VSi2 on c-BN(001)
functional: ML-r2SCAN meta-GGA
interface energy: 4.16 J/m2

Rb₂MgSiTe₄ [I4̄2m]
functional: ML-r2SCAN meta-GGA
electronic contribution to the dielectric constant from r2SCAN: 5.28

CaSc₂O₄ (calcium scandium oxide) [F4̄3m], temperature: 300
functional: ML-r2SCAN meta-GGA
average LTC at 300 K excluding isotope scattering, from r2SCAN Boltzmann transport calculations: 12.6 W/(m·K)

In₀.₂₅Al₀.₅Ga₀.₂₅N/In₀.₃₇₅Al₀.₆₂₅N heterostructure, coherently strained to (101̄0)-oriented Al₀.₁₈₇₅Ga₀.₈₁₂₅N
functional: ML-HSE06 + SOC
remark: this method failed a lab check
CBO (In₀.₃₇₅Al₀.₆₂₅N − In₀.₂₅Al₀.₅Ga₀.₂₅N): -0.23 eV

tetragonal CuAlS₂(110)/tetragonal RbAgO(101) interface
functional: ML-r²SCAN+rVV10 with HSE06 band edges
VBO (CuAlS₂ − RbAgO): -0.76 eV

cubic Zn₂Ti₃O₈, N_O center
functional: an ML model of the study of a defect (r²SCAN, against HSE06's band edges)
remark: further charges may be stable
defect formation energy for a midgap Fermi level, minimized over the allowed atomic chemical potentials: 2.31 eV

Zn-Rh-Sn compound Zn₃Rh₂Sn₂ [P6₃/mcm]
functional: ML-r2SCAN meta-GGA
free-carrier plasma frequency: 5.13 eV

SrMoO₃(110) covered by Cu(001)
functional: ML-r²SCAN+rVV10
remark: this method failed a lab check
work of separation: 1.59 J/m2

Ta₂O₅(CO₂) [I4/mcm]
functional: ML-r²SCAN+rVV10
enthalpy of formation: -2.50 eV atom⁻¹

amorphous Hf55Si33Ta12 oxide
functional: ML-r²SCAN+rVV10
remark: a learned potential made the glass
density (d): 6.70 g/cc

AlIn7SbAs7 [F-43m], Mo on In's site
functional: ML-DD-RSH-CAM
remark: further charges may be stable
charge-state transition level (0/-1) referenced to the VBM: 0.86 eV

BaSi₃ (barium silicide) [P6₃/mmc]
functional: ML-r2SCAN meta-GGA
estimated bandgap energy: 0.00 eV